germanium-antimony-selenium glass (10 at.% Ge, 12 at.% Sb and 78 at.% Se) was studied in an ML model of a learned potential, where its density ρ equals 4.43 g/cc.

aluminum-tellurium-selenium glass (24 at.% Al, 18 at.% Te and 58 at.% Se) was studied in an ML model of a learned potential, where its density ρ equals 4.28 g/cc.

gallium-arsenic-tellurium-selenium glass (19 at.% Ga, 38 at.% As, 26 at.% Te and 17 at.% Se) was studied in an ML model of a learned potential, where its density ρ equals 4.92 g/cc.

amorphous As53Mg47 oxide was studied in an ML model of a learned potential, where its density ρ equals 3.51 g/cc.

Within an ML model of a learned potential, Si21.4La9.2Mg6.3O63 glass is found to have a density ρ of 3.57 g/cc.

gallium-germanium-selenium-sulfur glass (8 at.% Ga, 24 at.% Ge, 23 at.% Se and 45 at.% S) was studied in an ML model of a learned potential, where its density ρ equals 3.16 g/cc.

Within an ML model of a learned potential, amorphous Al38Mg33Ta22Si7 oxide is found to have a density ρ of 4.45 g/cc.

germanium-sulfur glass (28 at.% Ge and 72 at.% S) was studied in an ML model of a learned potential, where its density ρ equals 2.30 g/cc.

germanium-antimony-sulfur glass (13 at.% Ge, 17 at.% Sb and 70 at.% S) was studied in an ML model of a learned potential, where its density ρ equals 3.11 g/cc.

amorphous Ge30Sb5Al5Te48Se12 was studied in an ML model of a learned potential, where its density ρ equals 5.19 g/cc.

Within an ML model of a learned potential, amorphous S64Sc26Y10 oxynitride with 14% N is found to have a density ρ of 3.40 g/cc.

Within an ML model of a learned potential, gallium-arsenic-antimony-sulfur glass (17 at.% Ga, 24 at.% As, 13 at.% Sb and 46 at.% S) is found to have a density ρ of 3.95 g/cc.

Within an ML model of a learned potential, Si20.8Sr10.4Al8.8O49.1N10.8 glass is found to have a density ρ of 3.17 g/cc.

Within an ML model of a learned potential, gallium-germanium-tellurium-sulfur glass (4 at.% Ga, 19 at.% Ge, 22 at.% Te and 55 at.% S) is found to have a density ρ of 3.42 g/cc.

Within an ML model of a learned potential, Mg30.4Al13.4Sc2.3O53.9 glass is found to have a density ρ of 2.98 g/cc.

La21Si8.8Al8.4O61.8 glass was studied in an ML model of a learned potential, where its density ρ equals 4.89 g/cc.

amorphous Al79Sr21 oxide was studied in an ML model of a learned potential, where its density ρ equals 3.26 g/cc.

Within an ML model of a learned potential, gallium-germanium-arsenic-selenium glass (10 at.% Ga, 6 at.% Ge, 28 at.% As and 56 at.% Se) is found to have a density ρ of 4.37 g/cc.

boron-tellurium-selenium glass (11 at.% B, 22 at.% Te and 67 at.% Se) was studied in an ML model of a learned potential, where its density ρ equals 4.37 g/cc.

Within an ML model of a learned potential, amorphous As64Ti36 oxynitride with 30% N is found to have a density ρ of 4.25 g/cc.

Within an ML model of a learned potential, Ge29.5Mg9.3O47.1N14.1 glass is found to have a density ρ of 3.69 g/cc.

gallium-arsenic-selenium glass (2 at.% Ga, 54 at.% As and 44 at.% Se) was studied in an ML model of a learned potential, where its density ρ equals 4.34 g/cc.

Within an ML model of a learned potential, Si27.9Y11.4O36.4N24.3 glass is found to have a density ρ of 3.52 g/cc.

Within an ML model of a learned potential, amorphous As30Ge16Sb5S49 is found to have a density ρ of 3.33 g/cc.

Within an ML model of a learned potential, palladium-arsenic-tellurium-selenium glass (18 at.% Pd, 36 at.% As, 7 at.% Te and 39 at.% Se) is found to have a density ρ of 4.56 g/cc.

Within an ML model of a learned potential, silicon-arsenic-selenium-sulfur glass (9 at.% Si, 9 at.% As, 67 at.% Se and 15 at.% S) is found to have a density ρ of 3.54 g/cc.

Within an ML model of a learned potential, germanium-arsenic-tellurium glass (32 at.% Ge, 11 at.% As and 57 at.% Te) is found to have a density ρ of 5.26 g/cc.

germanium-silicon-arsenic-sulfur glass (20 at.% Ge, 14 at.% Si, 31 at.% As and 35 at.% S) was studied in an ML model of a learned potential, where its density ρ equals 3.26 g/cc.

Within an ML model of a learned potential, germanium-silicon-arsenic-sulfur glass (16 at.% Ge, 6 at.% Si, 8 at.% As and 70 at.% S) is found to have a density ρ of 2.27 g/cc.

Al25.6Ge7.1Ti4.9O62.4 glass was studied in an ML model of a learned potential, where its density ρ equals 3.29 g/cc.

Ga30.8La10.8O50.2N8.2 glass was studied in an ML model of a learned potential, where its density ρ equals 4.93 g/cc.

Within an ML model of a learned potential, amorphous Sb90Sc10 oxynitride with 30% N is found to have a density ρ of 5.09 g/cc.